# Predictions of a model fitted to DFT for materials that may not exist (not calculations)

Compound	Space group	Functional	Absorption of a small sphere in water (700 to 1350 nm) [μm²/μm³]
ScLaRa2O6	Fm-3m, no. 225	ML-r2SCAN meta-GGA	20.0
Al2Dy3	P4/mmm, no. 123	ML-r2SCAN meta-GGA	4.17
Ti2NbSi2	P4/mbm	ML-r2SCAN meta-GGA	5.18
AlMnCa2	Fm-3m, no. 225	ML-r2SCAN meta-GGA	7.82
In6Y3Ge2	Im-3m, no. 229	ML-r2SCAN meta-GGA	3.52
Pd4In2Sc3Tm	P4mm, no. 99	ML-r2SCAN meta-GGA	6.52
ZrCrMn	Amm2	ML-r2SCAN meta-GGA	3.85
Mg3Ni2Y	R3, no. 146	ML-r2SCAN meta-GGA	5.38